Estimates, from a fitted model

Columns: ML-estimated longitudinal speed of sound [km/s]; ML-estimated bulk modulus [GPa]; ML-estimated formation enthalpy [eV per atom]; ML-estimated atomic volume [Å³]
NiGeO3 = 7.3, 203, -1.72, 9.82
Hf₀.₁₁Zr₀.₈₉Zn₂ (space group Fd3̄m) = 5.0, 110, -0.39, 16.86
VSiTe₃ (space group R3̄) = 3.1, 37.1, -0.38, 26.9
CsHoSiSe₄ (space group P2₁2₁2₁) = 2.7, 21.9, -1.45, 30.1
MgGe3Te4 = 3.4, 39.4, -0.38, 27.1
Ca3Si4Ir3.7Ni0.3 = 5.0, 140, -0.85, 18.43
Mo₆NdO₈ = 5.9, 169, -1.96, 12.30
GdHo₃S₆ (space group P2₁/m) = 4.6, 79, -2.35, 22.6